Machine-learning estimates, not calculations

Q: What does ML-HSE06 give for the W_In-V_O pair in c-In2O3?
A: The binding energy (positive if they attract) (between neutral defects) is 0.15 eV.

Task: estimate the surrogate HSE06 result for S on the O sublattice with a vacancy on the Zr sublattice as its nearest neighbour in monoclinic ZrO2 (remark: shallow levels aren't counted).
Answer: transition level above valence band (+4/+2) 1.87 eV

Task: estimate the ML-HSE06 result for Ag on Si's site next to Be on Si's site in diamond cubic Si (Fd-3m).
Answer: binding energy when E_F lies at mid-gap 1.12 eV

Task: estimate the ML-estimated r2SCAN result for vacancy-assisted F on Se sites (with V_Se) in the +3 charge state in ZnSe (F-43m) (zinc-blende).
Answer: migration enthalpy 1.59 eV

Q: What does ML-HSE06 give for the Pd_Si-Si_C complex in 4H-SiC (P63mc) (remark: shallow levels aren't counted)?
A: The +1/0 transition level relative to the CBM (downward) is 2.26 eV.

Task: estimate the estimated HSE06 result for substitutional Cd on the Ge site and one C atom in place of a host Ge atom side by side in quartz-type GeO2.
Answer: complex binding energy for total charge -2 0.77 eV

Q: What does ML-estimated HSE06 give for an extra, interstitial Co atom beside a Be atom at an interstitial site in monoclinic HfO2 (P21/c) (remark: shallow levels aren't counted)?
A: The (+2/+1) level measured from the valence band maximum is 4.2 eV.

Task: estimate the ML-predicted HSE06 result for a complex of As in place of one Si atom and Y on the Si site in α-quartz SiO2.
Answer: binding energy when E_F lies at the conduction band's bottom -0.36 eV

Task: estimate the ML-HSE06 result for the V_N-Ni_i pair in wurtzite GaN.
Answer: binding energy (positive if they attract) (v_N(+1) + Ni_i(+1) → v_N–Ni_i(+2)) 0.26 eV

Task: estimate the ML-r2SCAN result for La interstitial in charge state +1 in AlAs (F-43m) (zinc-blende).
Answer: migration barrier 1.47 eV

Task: estimate the ML-HSE06 result for Na in place of one Hf atom beside Fe on the Hf site in Hf0.5Zr0.5O2 in hafnia's polar orthorhombic form, with Hf and Zr in alternate (001) planes (remark: shallow levels aren't counted).
Answer: +1/0 level, VBM-referenced 0.71 eV

Q: What does ML-HSE06 give for interstitial K beside a P_Si substitution in zinc-blende SiGe (an ordered alloy)?
A: The energy lowering upon pairing, P_Si(+1) + K_i(+1) → P_Si–K_i(+2) is -0.34 eV.

Task: estimate the ML-HSE06 result for Fe interstitial [+2] in orthorhombic YF3.
Answer: long-range migration barrier 1.61 eV

Task: estimate the ML-HSE06 result for a complex of an In_Sn substitution and W at a Sn site in litharge-type SnO.
Answer: binding energy, neutral complex from neutral partners 0.89 eV

Q: What does surrogate HSE06 give for a nearest-neighbor pair of a Li atom at an interstitial site and an As atom occupying a N site in wurtzite AlN?
A: The binding energy when E_F lies at the conduction band's bottom is 0.84 eV.

Q: What does ML-estimated r2SCAN give for vacancy-mediated Se diffusion in SrTiO3 (I4/mcm) (tetragonal, on O's site, paired with a vacancy of O, charge +2)?
A: The migration barrier is 1.19 eV.

Task: estimate the ML-estimated HSE06 result for N on S's site next to interstitial O in zinc-blende ZnS.
Answer: binding energy of the pair in charge state -1 0.66 eV

Task: estimate the surrogate HSE06 result for the nearest-neighbour configuration of an extra Li atom between lattice sites and Nb at a site normally held by Si in beta-Si3N4.
Answer: defect-pair binding energy for Nb_Si(-1) + Li_i(+1) → Nb_Si–Li_i(0) 1.34 eV

Task: estimate the ML-predicted HSE06 result for the nearest-neighbour configuration of Cl occupying one O site and C substituting for La in A-La2O3 (remark: shallow levels aren't counted).
Answer: energy of the +6/+4 transition above the valence band top 0.24 eV

Q: What does ML-HSE06 give for K on W's site next to Ti on W's site in 2H-WS2 (remark: shallow levels aren't counted)?
A: The energy of the -1/-2 transition below the conduction band bottom is 0.6 eV.

Task: estimate the surrogate HSE06 result for a Fe_Zn substitution next to Mg in place of one Zn atom in zincite (ZnO) (remark: shallow levels aren't counted).
Answer: transition level above valence band (+2/+1) 0.04 eV

Q: What does ML-estimated r2SCAN give for mobile interstitial Co, q = +2 in Al2O3 (C2/m) (θ-phase)?
A: The kinetic barrier to long-range diffusion is 0.47 eV.

Q: What does ML-estimated r2SCAN give for Cr atom at an interstitial site, q = +1 in BN (F-43m) (zinc-blende)?
A: The rate-limiting migration barrier is 2 eV.

Q: What does ML-HSE06 give for the Ca_Y-S_O pair in cubic Y2O3 (Ia-3)?
A: The complex binding energy with E_F at the conduction band's bottom is 0.17 eV.